Estimated by a model fitted to DFT

Na (111) [Im$\bar{3}$m]/Ti$_{5}$Al$_{2}$C$_{3}$ (0001) [R$\bar{3}$m] stack | surrogate r²SCAN+rVV10 | separation work: 1.21 J/m2
NbN (100) [Fm$\bar{3}$m]/TlBiS$_{2}$ (01$\bar{1}$2) [R$\bar{3}$m] stack | surrogate r²SCAN+rVV10 (remark: this method failed a lab check: work of separation) | separation work: 0.89 J/m2